Estimated by a model fitted to DFT

Cmcm ZrSi(001) on Cmcm CaTi2O4(001)
functional: ML-r²SCAN+rVV10
work of separation: 1.66 J m⁻²

P4_2/mnm CoGa3 (001)/Immm Na2PtO2 (010) interface
functional: ML-r²SCAN+rVV10
remark: this method failed a lab check: work of separation
work of separation: 1.32 J m⁻²

Pmmn Cu3Al (100)/I-42m V3S (101) interface
functional: ML-r²SCAN+rVV10
work of separation: 2.98 J m⁻²

P2_1/c molybdenum dioxide (010)/Pbcn magnesium niobate (100) interface
functional: ML-r²SCAN+rVV10
remark: this method failed a lab check: work of separation
work of separation: 0.81 J m⁻²

Fd-3m LaNi2 (100)/Pm-3n Mo3Ga (111) interface
functional: ML-r²SCAN+rVV10
work of separation: 3.67 J m⁻²

Cmcm vanadium monoboride (010)/Fm-3m gadolinium antimonide (100) interface
functional: ML-r²SCAN+rVV10
work of separation: 2.7 J m⁻²

P2_1/c molybdenum dioxide (010)/Pm-3m strontium titanate (100) interface
functional: ML-r²SCAN+rVV10
remark: this method failed a lab check: work of separation
work of separation: 1.17 J m⁻²

C2/m Sr2Ru3O10(10-1) on Ibam SiS2(110)
functional: ML-r²SCAN+rVV10
remark: this method failed a lab check: work of separation
work of separation: 0.27 J m⁻²

interface between iron (110) and calcite-structured magnesium carbonate (10−14)
functional: ML-r²SCAN+rVV10
remark: this method failed a lab check: a work of adhesion's change between two substrates
work of separation: 0.64 J m⁻²

interface between thallium (0001) and WSi-terminated W5Si3-structured pentatungsten trisilicide (110)
functional: ML-r²SCAN+rVV10
remark: this method has passed no lab check, and failed one on pairs that react
work of separation: 1.93 J m⁻²

R-3m RbDyS2 (0001)/I-42d copper gallium diselenide (110) interface
functional: ML-r²SCAN+rVV10
work of separation: 0.26 J m⁻²

P4/mmm CoPt(001) on P4/mmm MnAl(001)
functional: ML-r²SCAN+rVV10
work of separation: 4.96 J m⁻²